Surrogate-model predictions

surrogate HSE06 run on ferroelectric orthorhombic hafnium oxide, Cr(i)-Si(O) (remark: shallow levels aren't counted) finished: (6+/4+) CTL above the VBM = 2.32 eV
estimated HSE06 run on 3C-silicon carbide, Ge(Si)-Al(C) (remark: shallow levels aren't counted) finished: acceptor ionization energy (0/-) = 1.49 eV
ML-predicted HSE06 run on B1 magnesium oxide, P(O)-Mn(Mg) (remark: shallow levels aren't counted) finished: (3+/2+) CTL above the VBM = 0.84 eV
ML-HSE06 run on wurtzite gallium nitride (space group P63mc), Mn(Ga)-As(Ga) (remark: shallow levels aren't counted) finished: acceptor ionization energy (0/-) = 2.95 eV
estimated HSE06 run on α-tin monoxide, Sr(Sn)-Sc(Sn) (remark: shallow levels aren't counted) finished: (+/-) CTL above the VBM = 0.32 eV
ML-estimated HSE06 run on argutite (germanium dioxide), N(i)-Li(i) (remark: shallow levels aren't counted) finished: (2+/+) CTL above the VBM = 1.44 eV
surrogate HSE06 run on cubic Y2O3 (space group Ia-3), Cl on O's site next to Si on Y's site (remark: shallow levels aren't counted) finished: (-/2-) CTL above the VBM = 5.08 eV
ML-HSE06 run on monoclinic zirconia, O(i)-C(Zr) (remark: shallow levels aren't counted) finished: (2-/4-) CTL above the VBM = 4.58 eV
estimated HSE06 run on InGaZnO4 (space group P2/m), vacancy of In next to interstitial Fe, an ordered alloy (remark: shallow levels aren't counted) finished: acceptor ionization energy (0/-) = 1.58 eV
estimated HSE06 run on zinc-blende indium phosphide (space group F-43m), Ga(P)-B(In) (remark: shallow levels aren't counted) finished: (-/2-) CTL above the VBM = 1.25 eV
ML-predicted HSE06 run on diamond cubic silicon (space group Fd-3m), La(Si)-Au(Si) (remark: shallow levels aren't counted) finished: acceptor ionization energy (0/-) = 0.9 eV
ML-HSE06 run on monoclinic gallium oxide, W(Ga)-Be(Ga) (remark: shallow levels aren't counted) finished: (+/0) CTL above the VBM = 2.85 eV
ML-predicted HSE06 run on HfSiO4 (hafnium silicate) (space group I41/amd), Co(i)-V(Si) (remark: shallow levels aren't counted) finished: acceptor ionization energy (0/-) = 2.55 eV
estimated HSE06 run on zinc-blende gallium arsenide, Si(As)-Cd(Ga) (remark: shallow levels aren't counted) finished: (-/2-) CTL above the VBM = 0.53 eV
estimated HSE06 run on alpha-quartz silica, Cr(i)-As(Si) (remark: shallow levels aren't counted) finished: acceptor ionization energy (0/-) = 6.07 eV
ML-estimated HSE06 run on bixbyite indium oxide (space group Ia-3), P(In)-Be(In) (remark: shallow levels aren't counted) finished: (3+/2+) CTL above the VBM = 0.62 eV
ML-HSE06 run on rhombohedral LaAlO3 (space group R-3c), Ca on La's site next to Lu on La's site (remark: shallow levels aren't counted) finished: acceptor ionization energy (0/-) = 0.34 eV
ML-HSE06 run on ZnTe (space group F-43m), F on Te's site next to interstitial vanadium (V, which isn't a vacancy) (remark: shallow levels aren't counted) finished: (2+/0) CTL above the VBM = 1.08 eV
ML-estimated HSE06 run on wurtzite aluminum nitride, Zn(Al)-Sn(Al) (remark: shallow levels aren't counted) finished: (+/0) CTL above the VBM = 0.41 eV
estimated HSE06 run on tungstenite (tungsten disulfide) (space group P63/mmc), V(S)-Re(W) (remark: shallow levels aren't counted) finished: (+/0) CTL above the VBM = 0.22 eV
ML-predicted HSE06 run on A-lanthanum oxide, V(La)-C(O) (remark: shallow levels aren't counted) finished: (+/-) CTL above the VBM = 3.7 eV
surrogate HSE06 run on bromellite (beryllium oxide), W(Be)-Li(Be) (remark: shallow levels aren't counted) finished: (+/0) CTL above the VBM = 5.32 eV
surrogate HSE06 run on CaF2 (calcium fluoride) (space group Fm-3m), P(F)-Na(Ca) (remark: shallow levels aren't counted) finished: (5+/3+) CTL above the VBM = 2.31 eV
estimated HSE06 run on sapphire (alumina), Li(i)-K(Al) (remark: shallow levels aren't counted) finished: (+/0) CTL above the VBM = 1.36 eV
estimated HSE06 run on cubic boron nitride, Re(B)-Hf(B) (remark: shallow levels aren't counted) finished: (3+/2+) CTL above the VBM = 1.63 eV
ML-predicted HSE06 run on cubic boron arsenide (space group F-43m), I(As)-Cl(As) (remark: shallow levels aren't counted) finished: (2+/0) CTL above the VBM = 1.39 eV
ML-estimated HSE06 run on C (space group Fd-3m), Te on C's site next to interstitial Co (remark: shallow levels aren't counted) finished: acceptor ionization energy (0/-) = 4.62 eV
ML-predicted HSE06 run on HfZrO4 (HZO) (space group Pc), Ge(Zr)-Ga(Hf), ordered mixed crystal (remark: shallow levels aren't counted) finished: (+/0) CTL above the VBM = 0.74 eV
estimated HSE06 run on zircon (ZrSiO4), Te(O)-Mo(Zr) (remark: shallow levels aren't counted) finished: acceptor ionization energy (0/-) = 4.94 eV
ML-predicted HSE06 run on zinc-blende SiGe, Cu(i)-C(Ge), ordered mixed crystal (remark: shallow levels aren't counted) finished: acceptor ionization energy (0/-) = 0.81 eV
estimated HSE06 run on diamond-cubic germanium (space group Fd-3m), O(i)-Fe(i) (remark: shallow levels aren't counted) finished: (+/0) CTL above the VBM = 0.49 eV